# Approximate values from a learned model for known or invented materials

We ran ML-r2SCAN+rVV10 on amorphous Si0.42Ta0.37Al0.21O0.832N0.832 (remark: a learned potential made the glass) and found that its E is 149 GPa.

When the 4H-SiC/amorphous Ta0.9Hf0.1O2.45 interface is calculated with ML-r2SCAN with hybrid band edges (remark: a learned potential made the glass; this method failed a lab check), the electron barrier height is 0.37 eV.